| formula | method | remark | work of separation [J/m²] |
|---|---|---|---|
| F-43m SiGe(110) on P43212 SiO2(100) | ML-r2SCAN+rVV10 | this method failed a lab check | 2.28 |
| orthorhombic NaMgF3(010) on a cubic BaSe(100) substrate | ML-r2SCAN+rVV10 | this method failed a lab check | 0.65 |